Estimates, from a fitted model

For each compound: ML-estimated formation enthalpy [eV/atom]; ML-estimated volume per atom [Å³]
V2S5 = -0.8 18.28
SrTi5O11 = -3.3 11.40
Na14Mg3B2S13 = -1.3 21.1
SbH4Sb3 [Pmna] = 0.18 19.89
C6Se = 0.31 12.82
Li3GdOF4 = -3.5 10.57
Sr3FeF9 = -3.7 14.11
Tl0.376Na0.024WO3 = -2.0 13.78